Approximate values from a learned model for known or invented materials (not simulated directly).

Q: What does ML-DFT (r2SCAN) give for a (114)-oriented TlBa4InNb2O12 surface [I4_1/a, tetragonal]?
A: The ionization potential (IP) is 5.58 eV.

Task: estimate the ML-r²SCAN+D4 result for the (210) surface of La6N3S4Cl [Pnma].
Answer: ionization potential (IP) 4.22 eV